Machine-learning estimates, not calculations

[ML-r2SCAN+rVV10] InSe(0001) [P-6m2]/MgO(100) interface: ideal work of separation = 0.3 J m⁻²